* TiV2O7 (space group C2/c): ML-DFT-r2SCAN estimated bandgap energy 2.21 eV